Surrogate-model predictions

Al (Fm-3m), nickel migration by the vacancy mechanism, fcc, on Al's site, paired with a vacancy of Al / estimated r2SCAN / hopping barrier for long-range diffusion: 0.9 eV
La2O3 (P-3m1), migration of interstitial cobalt, hexagonal, charge +2 / ML-estimated r2SCAN / energy barrier for diffusion (excluding formation): 0.94 eV
Si2N2O (Cmc21), diffusing Ga interstitials carrying total charge +3, orthorhombic / ML-predicted HSE06 / migration barrier: 0.83 eV
3C-SiC, Mo_Si + V_Si complex, q = +2 / ML-estimated r2SCAN / migration energy: 5.63 eV